ML-r2SCAN+U and HSE06 gives Sn$_{2}$O$_{4}$F (Cc) an electronic permittivity of 3.71.
ML-r²SCAN predicts that Bi$_{2}$Si$_{4}$O$_{11}$ (P-1) has an electronic permittivity of 3.11.
ML-HSE gives Ba$_{7}$SrSb$_{16}$O$_{48}$ (P-6m2) an electronic permittivity of 3.24.
ML-r²SCAN gives Tl$_{2}$CdNi$_{2}$GeIrS$_{8}$ (C2/c) an electronic permittivity by r2SCAN of 10.2.